Surrogate-model predictions

We ran ML-r²SCAN+rVV10 on osmium(0001)/yttrium fluoride (111) (remark: this method failed a lab check: a work of adhesion's change between two substrates) and found that its work of separation is 0.72 J/m².

We ran ML-r²SCAN+rVV10 on Pd₃Sn(100) [Pm-3m]/CdZnTe₂(001) [P-4m2] [zincblende (100)] (remark: this method failed a lab check: work of separation) and found that its work of separation is 1.73 J/m².

We ran ML-r²SCAN+rVV10 on copper(110) [Fm-3m]/Ba₂ZrS₄(001) [I4/mmm] (remark: this method failed a lab check: work of separation) and found that its work of separation is 1.21 J/m².

We ran ML-r²SCAN+rVV10 on Nb₄O₅(100) [P4₂/nmc]/silver aluminum telluride (101) [I-42d] (remark: this method failed a lab check: work of separation) and found that its work of separation is 1.69 J/m².

We ran ML-r²SCAN+rVV10 on HfMo₂(110) [Fd-3m]/cobalt disilicide (110) [Fm-3m] and found that its work of separation is 5.06 J/m².

When Fm-3m Pt(110) on Cmmm Ta5B6(010) is calculated with ML-r²SCAN+rVV10, the work of separation is 5.4 J/m².

We ran ML-r²SCAN+rVV10 on platinum silicide (101) [Pnma]/CdZnTe₂(100) [P-4m2] [zincblende (110)] (remark: this method failed a lab check: work of separation) and found that its work of separation is 1.11 J/m².

When molybdenum(110) [Im-3m]/lanthanum aluminate (11-20) [R-3c] is calculated with ML-r²SCAN+rVV10 (remark: this method failed a lab check: work of separation), the work of separation is 1.83 J/m².

When carbon(110) [Fd-3m]/hafnium oxide (001) [P4₂/nmc] is calculated with ML-r²SCAN+rVV10, the work of separation is 2.25 J/m².

We ran ML-r²SCAN+rVV10 on Pm-3n W(110) on P-3m1 PdTe2(0001) and found that its work of separation is 2.69 J/m².

When Fm-3m Rh2P(111) on F-43m AlP(110) is calculated with ML-r²SCAN+rVV10 (remark: this method failed a lab check: work of separation), the work of separation is 1.63 J/m².

We ran ML-r²SCAN+rVV10 on titanium nitride (100) [Fm-3m]/CuRhO₂(10-11) [R-3m] (remark: this method failed a lab check: work of separation) and found that its work of separation is 2.3 J/m².

We ran ML-r²SCAN+rVV10 on BaNbO₃(100) [Pm-3m]/lanthanum monotelluride (100) [Fm-3m] and found that its work of separation is 1.15 J/m².

We ran ML-r²SCAN+rVV10 on palladium(111)/potassium bromide (001) (remark: this method failed a lab check: a work of adhesion's change between two substrates) and found that its work of separation is 0.59 J/m².

When Ti₂GaC(0001) [P6₃/mmc]/chromia(01-12) [R-3c] is calculated with ML-r²SCAN+rVV10 (remark: this method failed a lab check: work of separation), the work of separation is 4.51 J/m².

We ran ML-r²SCAN+rVV10 on Ti₉Se₂(010) [Pbam]/silver(111) [Fm-3m] and found that its work of separation is 1.84 J/m².